Output of a DFT surrogate (not first-principles results):

1. Ni(111) on top of Li2O(111) (antifluorite structure): ML-r2SCAN+rVV10 with HSE06 band edges electron barrier height 5.03 eV
2. Hf(0001) on top of LiYF4(112) (scheelite structure): ML-r2SCAN+rVV10 with HSE06 band edges electron barrier height 3.26 eV
3. Ir(111) on top of TeO2(101) (paratellurite structure): ML-r2SCAN+rVV10 with HSE06 band edges electron barrier height 2.00 eV
4. Pb(001) on top of MgTiO3(10−14) (ilmenite structure): ML-r2SCAN+rVV10 with HSE06 band edges electron barrier height 0.95 eV
5. V(110) on top of SiO2(001) (α-cristobalite structure): ML-r2SCAN+rVV10 with HSE06 band edges electron barrier height 2.88 eV
6. Zn(0001) on top of Al-terminated LiAlO2(101) (γ-LiAlO2 structure): ML-r2SCAN+rVV10 with HSE06 band edges electron barrier height 2.74 eV
7. Zr(0001) on top of TiO2(110) (brookite structure): ML-r2SCAN+rVV10 with HSE06 band edges electron barrier height 0.26 eV
8. V(110) on top of KTaO3(110) (cubic perovskite structure): ML-r2SCAN+rVV10 with HSE06 band edges electron barrier height -0.35 eV
9. Co(0001) on ZnF2(110) (rutile structure): ML-r2SCAN+rVV10 with HSE06 band edges electron barrier height 1.70 eV
10. CoAl(110) on top of SnO2-terminated BaSnO3(001) (cubic perovskite structure): ML-r2SCAN+rVV10 with HSE06 band edges electron barrier height -0.33 eV
11. Pt(001) on top of CaO(110) (rock salt structure): ML-r2SCAN+rVV10 with HSE06 band edges electron barrier height 2.71 eV
12. TiAl(101) on top of SrF2(110) (fluorite structure): ML-r2SCAN+rVV10 with HSE06 band edges electron barrier height 2.55 eV